Machine-learning estimates, not calculations

Formula; Space group; Case; Method; Result
4H-SiC; -; Co on the C sublattice immediately neighbouring a single Cl interstitial; ML-estimated HSE06; binding energy for Co_C(+1) + Cl_i(+1) → Co_C–Cl_i(+2) 0.67 eV
theta-Al2O3; C2/m; nearest-neighbor pair of magnesium on the aluminum site and an In_Al substitution; surrogate HSE06; defect-pair binding energy for In_Al(0) + Mg_Al(-1) → In_Al–Mg_Al(-1) 0.02 eV